Approximate values from a learned model for materials that may not exist:

1. Al₀.₉₃₇₅Ga₀.₀₆₂₅P/AlAs₀.₃₁₂₅P₀.₆₈₇₅ interface (substrate: ZnSe(001)): ML-HSE06 with spin–orbit coupling (remark: this method failed a lab check) CBO (second layer − the first layer) 0.08 eV
2. silver aluminate (R3̄m), Ag_Al + Al_Ag antisite pair, charge: 0: ML-r²SCAN formation energy of a pair of neighbouring anti-site defects 7.73 eV
3. Si₀.₅₆₂₅Ge₀.₄₃₇₅/Si₀.₉₃₇₅Sn₀.₀₆₂₅ interface (substrate: Ge(001)): ML-HSE06 with spin–orbit coupling (remark: this method failed a lab check) CBO (second layer − the first layer) -0.24 eV
4. Fm-3m Al(111) on I-43d Bi4Ge3O12(100): ML-r²SCAN+rVV10 with HSE06 band edges (remark: this method failed a lab check) n-SBH 1.61 eV
5. NaBaCr2F9 (P21/c): ML-HSE high-frequency dielectric constant ε∞ 2.28
6. Li3GaN2 (Ia-3): ML-r²SCAN effective hole mass 1.40 m_0
7. a-SiO₂/a-HfO₂ heterostructure with a ternary oxide interlayer of 50 cation% In and 50 cation% Sr: ML-r²SCAN (remark: a learned potential made the glass; this method failed a lab check; the HfO2 is largely crystalline) threshold-voltage change (ΔVTH) -0.776 V
8. V₃SbP₂Se₆O₉ (P4/n): ML-r²SCAN+rVV10 ΔEf -1.61 eV atom⁻¹
9. Na(110) deposited on MgSiN₂(100): ML-r²SCAN+rVV10 with HSE06 band edges n-SBH 2.68 eV
10. tetragonal IrO₂(110) on cubic PdCu₃(100): ML-r²SCAN+rVV10 (remark: this method failed a lab check) work of separation W_sep 2.50 J m⁻²
11. C₁₄H₁₅BrN₂O (P1̄): ML-r²SCAN and r²SCAN+rVV10 static dielectric constant ε0 3.96
12. Fm-3m NaF(100) on I4122 CdAs2(100), fit 2: ML-r²SCAN+rVV10 (remark: this method failed a lab check) work of separation W_sep 0.28 J m⁻²
13. SiAs₂Se₅(001) slab (P2₁/c): ML-r²SCAN+rVV10 valence band maximum below the vacuum level 5.81 eV
14. Pt₃Zn/diamond(111) interface: ML-r²SCAN with HSE06 band edges (remark: this method failed a lab check) n-SBH 4.36 eV
15. ZrSiS–single-layer SnO interface: ML-r²SCAN+rVV10 Wad (unrelaxed) 0.26 J m⁻²
16. Rb₅Ag₅I₂Br₄F₄ (Immm): ML-r²SCAN+rVV10 average electron effective mass 0.39 m_0
17. Ba₄Cd₂RhO₆ (Imma): ML-HSE predicted band gap 0.76 eV
18. crystalline CoMoN2 on amorphous Al2O3: ML-r²SCAN (remark: a learned potential made the glass) W_sep (unrelaxed) 1.46 J m⁻²
19. Hf4PdZn (Cmmm), (110) surface: ML-r²SCAN work function Φ 3.82 eV
20. TaNbFeOs2 (P4mm): ML-r²SCAN average linear thermal expansion coefficient at 300 K 5.7 ppm/K
21. TiGe₃O₈ (Immm), Ge_Ti + Ti_Ge antisite pair, charge: 0: ML-r²SCAN formation energy of a pair of neighbouring anti-site defects -0.21 eV
22. BaCaCo2O5 (P4/mmm): ML-r²SCAN+U effective hole mass 1.22 m_0
23. Ba2Ga2Au3 (Cmcm): ML-r²SCAN bulk modulus B 53 GPa
24. Ag2CdSiSe3S (Cm): ML-r²SCAN+rVV10 (remark: without LO-TO splitting) highest optical phonon frequency at Γ 482 cm-1
25. Mg4Se3O (R3m), at 300 K: ML-r²SCAN+rVV10 phonon thermal conductivity of the isotopically pure crystal 10.9 W/m·K
26. Ta3NbC4 (Cmmm): ML-r²SCAN, quasi-harmonic to first order αV/3 at 300 K (r2SCAN) 6.2 ppm/K
27. SrIn2O4 (Pnma), C on O's site, in the growth that favours it most: ML-r²SCAN with HSE06 band edges (remark: further charges may be stable) formation energy for EF in the middle of the band gap 4.08 eV
28. tetragonal LuVO₄(100) on hexagonal GaN(112̄0), lattice match 2: ML-r²SCAN+rVV10 (remark: this method failed a lab check) work of separation W_sep 1.28 J m⁻²
29. RbScMo₂O₈ (P3̄m1): ML-r²SCAN average electron effective mass 1.53 m_0
30. AlAs₀.₅₆₂₅Sb₀.₄₃₇₅/Al₀.₇₅Ga₀.₂₅As₀.₆₂₅P₀.₃₇₅ interface (substrate: GaAs(001)): ML-HSE06 with spin–orbit coupling (remark: this method failed a lab check) CBO (second layer − the first layer) 0.02 eV
31. Na₀.₅Ag₀.₅NbO₃/SrHf₀.₅Ti₀.₅O₃ interface (substrate: Ba₀.₅Sr₀.₅ZrO₃(001)): an ML model of a dielectric-dependent hybrid with spin–orbit coupling (remark: this method failed a lab check) VBO (first layer − the second layer) 0.71 eV
32. ScNi₂/H-terminated diamond(111) interface: ML-r²SCAN with HSE06 band edges (remark: this method failed a lab check) n-SBH 3.82 eV